Estimates, from a fitted model

Table. ML-estimated band gap [eV].
In2WO5 (indium tungsten oxide) is 1.55
K4GeTe4 is 1.68
Ca8P10O11 is 1.88
AlCrO3 (aluminum chromium oxide) is 3.65
Gd0.9Sc1.1Se3 (Cmcm) is 1.17
K2SnAs2Se0.3S5.7 is 1.86
KBr0.06Cl0.94 is 8.10
V2Cd3P6Ir2O27 is 1.95
In0.5Ga1.5HgSe4 (indium gallium mercury selenide) is 1.85
SrY0.85Lu0.15BO4 is 5.98
MgScAl3Ag2S8 is 2.63
InSb0.99P0.01 is 0.17
Ag2HfSe3 (silver hafnium selenide) is 1.04
Na2Zr(IO3)6 is 4.23
LiAlS2 (lithium aluminum sulfide) is 4.84
Ti2HgIBr8 is 1.97
RbCu0.85Ag0.15ZrSe3 is 0.92
K3In3Si7Se20 is 2.41
Na2Sn2Hg3Se8 (sodium tin mercury selenide) is 1.81
GaBiH9C3Cl3 is 3.55
Te0.9S0.1 is 0.54
Ce4CrBiS9 (cerium chromium bismuth sulfide) is 1.28
Tl2Fe3Te4 (thallium iron telluride) is 0.39
Sr2Li11Pr3P8 (strontium lithium praseodymium phosphide) is 1.34
Cs2ZnSn2.8Ge0.2Se8 is 2.04
CsGdSe2 (cesium gadolinium selenide) is 3.07
CsAl5Zn4S12 (cesium aluminum zinc sulfide) is 3.93
Pr3MoCl3O6 is 3.05
V0.08W0.92Se2 (vanadium tungsten selenide) is 1.36
Ba0.1Gd2ZrZn0.9O6 is 5.13
GaP0.95Sn0.05 is 2.11
Li2ZnGe0.99Sn0.01Se4 is 2.08